Task: estimate the ML-r2SCAN+rVV10 result for Rb2Y4Te3P4Se14 (No. 5).
Answer: hole eff. mass 1.7 m_0

Q: What does ML-r²SCAN give for PdV6W5 (Immm)?
A: The incompressibility is 254 GPa.

Task: estimate the ML-r2SCAN with HSE06 band edges result for InP3 on ZnO(0001) (remark: this method failed a lab check).
Answer: n-SBH -0.3 eV

Q: What does ML-r2SCAN+U+rVV10 give for RbMgPuCl6 (P-31c)?
A: The hole eff. mass is 43 m_0.

Task: estimate the ML-r²SCAN result for Hf2AlSi2 (No. 127).
Answer: G-modulus 77 GPa

Q: What does ML-r2SCAN with HSE06 band edges give for Ti on the Ga site in BiGaIr2S6 (No. 11) (remark: further charges may be stable)?
A: The (0/1-) acceptor level above the valence band is 1.5 eV.

Q: What does ML-r²SCAN give for Al4GeSe2 (R-3m)?
A: The incompressibility is 27 GPa.

Q: What does ML-r²SCAN give for amorphous SiO2/HfO2 with an oxide layer of 75% Ba and 25% Tc (remark: a learned potential made the glass; this method failed a lab check; the HfO2 is largely crystalline)?
A: The change in threshold voltage is -1.05 V.

Task: estimate the ML-r2SCAN with HSE06 band edges result for the Sc3RuC4–β-Ga2O3 (100) interface (remark: this method failed a lab check).
Answer: n-SBH 0.0 eV

Task: estimate the ML-r²SCAN result for amorphous SiO2/HfO2 with an oxide layer of 75% Al and 25% Ge (remark: a learned potential made the glass; this method failed a lab check; the HfO2 is largely crystalline).
Answer: change in threshold voltage 0.18 V

Q: What does ML-HSE06 give for Cs3Sb5O9 (No. 157)?
A: The estimated energy band gap is 3.6 eV.

Q: What does ML-r²SCAN give for a neutral O vacancy defect in NaCa15Ir8Ta8O48 (No. 1) (O-rich)?
A: The E_form is 4.0 eV.

Task: estimate the ML-r2SCAN+rVV10 with HSE06 band edges result for a P6/mmm ThNi2 (10-11)/P21 HfZrO4 (001) [ferroelectric hafnia (100)] stack (remark: this method failed a lab check).
Answer: n-SBH 1.2 eV

Task: estimate the ML-r²SCAN result for Al as a dilute alloying solute in hafnium metal (No. 194).
Answer: solution enthalpy referenced to the pure solute element -0.6 eV

Q: What does ML-r²SCAN give for the (112) surface of Rh3NiZn4 (I4/mmm)?
A: The workfunction is 4.5 eV.

Task: estimate the ML-r²SCAN result for Th7Sb6F10 (No. 169).
Answer: m_e* 1.1 m_0

Task: estimate the ML-r2SCAN+rVV10 result for amorphous tin-arsenic-antimony (18 at.% Sn, 71 at.% As and 11 at.% Sb) (remark: a learned potential made the glass).
Answer: mass density (ρ) 5.6 g/cm³

Task: estimate the ML-r2SCAN+rVV10 result for a-Ge20.4Si7.8Zr5.9B5.1O30.4N30.4 (remark: a learned potential made the glass).
Answer: Young's modulus of elasticity 110 GPa

Task: estimate the ML-r2SCAN with HSE06 band edges result for Cl on the O site in ekanite (Ca2ThSi8O20) (in the growth that favours it most) (remark: further charges may be stable).
Answer: formation energy with the Fermi level at midgap 1.2 eV

Q: What does ML-r²SCAN give for a neutral Sn vacancy defect in BaY2SnSe6 (No. 12) (Sn-rich)?
A: The E_form is 3.3 eV.

Q: What does ML-r²SCAN give for Ta8Ti4Mn3N2 (No. 225)?
A: The incompressibility is 197 GPa.

Q: What does ML-r²SCAN give for ZrPt2P2 (P4/nmm)?
A: The estimated energy band gap is 0.0 eV.

Q: What does ML-HSE06 give for Rb2Re3Se6 (No. 15)?
A: The estimated energy band gap is 1.9 eV.

Q: What does ML-r²SCAN give for CaIn4GeSb2Te3 (No. 36)?
A: The m_e* is 0.11 m_0.

Task: estimate the ML-r2SCAN+rVV10 result for a-Si17.6Hf13.2Al3O66.2 (remark: a learned potential made the glass).
Answer: mass density (ρ) 4.9 g/cm³

Q: What does ML-r2SCAN+rVV10 give for amorphous Si57N43 oxynitride with 31% N (remark: a learned potential made the glass)?
A: The mass density (ρ) is 3.1 g/cm³.

Q: What does ML-r²SCAN give for the (100) surface of Sc2Al4SiGe2Pd3Rh6 (I4mm)?
A: The r²SCAN adsorption energy of F is -1.9 eV.

Task: estimate the ML-r2SCAN+rVV10 with HSE06 band edges result for P42/nmc Nb4O5(100) on P-3m1 ZrSe2(0001) (remark: this method failed a lab check).
Answer: n-SBH 0.1 eV

Q: What does ML-HSE06 + SOC give for the Ge/InxGa1−xAs (x = 0.1875) interface on a (001) Ge substrate (remark: this method failed a lab check)?
A: The valence band offset ΔE_v (positive if lower in In0.1875Ga0.8125As) is 0.5 eV.

Task: estimate the ML-r²SCAN result for largely disordered Zr3Pt on amorphous ZrO2 with 4.5 O/nm² between them (remark: a learned potential made the glass; this method failed a lab check).
Answer: effective gate work function φ_m,eff 3.6 eV

Task: estimate the ML-r2SCAN+U result for LiNiIrF6 (No. 102).
Answer: m_e* 13 m_0

Task: estimate the ML-r2SCAN+rVV10 result for Ba3Sn3Au6Se4S8 (No. 167) (remark: without LO-TO splitting).
Answer: ω_max(Γ) 350 cm⁻¹